Neural-network predictions for real and hypothetical materials (not simulated directly)

the HfSe$_{2}$ monolayer/Au (110) interface was studied in ML-r2SCAN+rVV10 with HSE06 band edges (remark: this method failed a lab check), where its electron injection barrier equals 0.23 eV.